Estimated by a model fitted to DFT

We ran ML-predicted r2SCAN+rVV10 on F-43m AlP(110) on Fm-3m AgCl(110) and found that its work per unit area to separate the interface into two free surfaces is 1.48 J/m².
We ran ML-predicted r2SCAN+rVV10 on the rock salt-type CaO(110)/In(101) interface (remark: this method failed a lab check: a work of adhesion's change between two substrates) and found that its reversible work per unit area to separate the interface into two free surfaces is 1.21 J/m².
We ran ML-predicted r2SCAN+rVV10 on Fm-3m Co₂MnSi(111) on an I-42d ZnGeAs₂(110) substrate (remark: this method failed a lab check: work of separation) and found that its work per unit area to separate the interface into two free surfaces is 2.68 J/m².
When Cmcm ScGe(010) on a P4₂/n Zr₃Ge(100) substrate is calculated with ML-predicted r2SCAN+rVV10, the work per unit area to separate the interface into two free surfaces is 2.58 J/m².
When P-6m2 MoC(10-10) on Fm-3m BaO(100) is calculated with ML-predicted r2SCAN+rVV10 (remark: this method failed a lab check: work of separation), the work per unit area to separate the interface into two free surfaces is 0.78 J/m².
When Fm-3m Au(100) on Cmc21 Al4CO4(010) is calculated with ML-predicted r2SCAN+rVV10 (remark: this method failed a lab check: work of separation), the work per unit area to separate the interface into two free surfaces is 1.09 J/m².
When P4/nmm NdSF(001) on an I-4 Cu₂ZnSnSe₄(001) substrate is calculated with ML-predicted r2SCAN+rVV10, the work per unit area to separate the interface into two free surfaces is 0.87 J/m².
We ran ML-predicted r2SCAN+rVV10 on the anti-anatase-type Mo₂N(001)/Ba(110) interface (remark: this method has passed no lab check, and failed one on pairs that react) and found that its reversible work per unit area to separate the interface into two free surfaces is 1.63 J/m².
When I4/mcm W₂B(211) on a F-43m SiC(110) substrate is calculated with ML-predicted r2SCAN+rVV10 (remark: this method failed a lab check: work of separation), the work per unit area to separate the interface into two free surfaces is 4.04 J/m².
We ran ML-predicted r2SCAN+rVV10 on Pm-3m CoGa(111) on an I4/mmm Pr₂O₂Te(101) substrate (remark: this method failed a lab check: work of separation) and found that its work per unit area to separate the interface into two free surfaces is 1.68 J/m².
When P-3m1 CaMg2As2(0001) on P63mc ZnS(0001)A [4H polytype] is calculated with ML-predicted r2SCAN+rVV10, the work per unit area to separate the interface into two free surfaces is 0.49 J/m².
We ran ML-predicted r2SCAN+rVV10 on Fm-3m Co₂FeAl(111) on a P4/mbm Nb₃B₂(100) substrate and found that its work per unit area to separate the interface into two free surfaces is 4.72 J/m².